Estimated by a model fitted to DFT

Calculations on Si on O's site next to a vacancy of Sn in rutile SnO2 in P42/mnm with surrogate HSE06 (remark: shallow levels aren't counted) yield a (4+/3+) thermodynamic transition level above the valence band edge of 1.18 eV.

Calculations on Be on C's site next to O on C's site in 4H-SiC in P63mc with ML-HSE06 (remark: shallow levels aren't counted) yield a (2+/+) thermodynamic transition level above the valence band edge of 0.12 eV.